Estimated by a model fitted to DFT

{"compound": "3C-SiC", "space_group": "F-43m", "system": "interstitial Fe next to interstitial Li", "method": "ML-hybrid DFT (HSE06)", "binding energy Eb for (Fe_i–Li_i)⁺¹ formed from Fe_i⁰ + Li_i⁺¹ (positive means attraction) [eV]": 0.33}
{"compound": "α-quartz silicon(IV) oxide", "system": "complex of a substitutional lithium impurity at the silicon site and a substitutional antimony impurity at the silicon site (Li_Si–Sb_Si)", "method": "ML-estimated hybrid DFT (HSE06)", "remark": "shallow levels aren't counted", "trap depth Ec − Et (-2/-4) [eV]": 0.78}
{"compound": "ferroelectric orthorhombic hafnium dioxide", "system": "complex of a substitutional indium impurity at the hafnium site and nitrogen at an interstitial site (In_Hf–N_i)", "method": "estimated hybrid DFT (HSE06)", "binding energy Eb for (In_Hf–N_i)⁺² formed from In_Hf⁻¹ + N_i⁺³ (positive means attraction) [eV]": 1.07}
{"compound": "hexagonal La2O3", "space_group": "P-3m1", "system": "Cu on La's site next to Fe on La's site", "method": "ML-estimated hybrid DFT (HSE06)", "binding energy Eb for (Cu_La–Fe_La)⁺³ formed from Cu_La⁺¹ + Fe_La⁺² (positive means attraction) [eV]": 0.3}
{"compound": "diamond cubic elemental silicon", "system": "complex of beryllium at an interstitial site and nitrogen at an interstitial site (Be_i–N_i)", "method": "estimated hybrid DFT (HSE06)", "binding energy Eb for (Be_i–N_i)⁺¹ formed from Be_i⁰ + N_i⁺¹ (positive means attraction) [eV]": 2.39}
{"compound": "monoclinic hafnium zirconate", "space_group": "Pc", "system": "complex of a substitutional arsenic impurity at the oxygen site and a substitutional gallium impurity at the zirconium site (As_O–Ga_Zr), alloy in an ordered configuration", "method": "ML-predicted hybrid DFT (HSE06)", "binding energy Eb for (As_O–Ga_Zr)⁺⁴ formed from As_O⁺⁵ + Ga_Zr⁻¹ (positive means attraction) [eV]": 2.77}
{"compound": "alpha-quartz GeO2", "space_group": "P3121", "system": "interstitial C next to interstitial F", "method": "ML-predicted hybrid DFT (HSE06)", "remark": "shallow levels aren't counted", "trap level Et − Ev (+2/+1) [eV]": 0.1}
{"compound": "rock-salt magnesium monoxide", "system": "migration of the gallium interstitial, singly negative", "method": "ML-estimated DFT (r2SCAN)", "migration barrier [eV]": 0.78}
{"compound": "monoclinic indium gallium zinc oxide", "space_group": "P2/m", "system": "complex of a substitutional aluminum impurity at the indium site and a substitutional zirconium impurity at the indium site (Al_In–Zr_In), alloy in an ordered configuration", "method": "ML-estimated hybrid DFT (HSE06)", "binding energy Eb for p-type limit, EF = Ev (positive means attraction) [eV]": 0}
{"compound": "sinoite (disilicon dinitride oxide)", "system": "complex of a substitutional carbon impurity at the nitrogen site and a substitutional sulfur impurity at the oxygen site (C_N–S_O)", "method": "ML-estimated hybrid DFT (HSE06)", "binding energy Eb for (C_N–S_O)⁻¹ formed from C_N⁻¹ + S_O⁰ (positive means attraction) [eV]": 0.1}
{"compound": "alpha-aluminium oxide", "system": "complex of a substitutional hafnium impurity at the aluminum site and a substitutional molybdenum impurity at the aluminum site (Hf_Al–Mo_Al)", "method": "ML-hybrid DFT (HSE06)", "remark": "shallow levels aren't counted", "trap level Et − Ev (-1/-2) [eV]": 7.27}
{"compound": "β-Ga2O3", "space_group": "C2/m", "system": "B on Ga's site next to C on O's site", "method": "ML-hybrid DFT (HSE06)", "remark": "shallow levels aren't counted", "trap level Et − Ev (+2/0) [eV]": 2.78}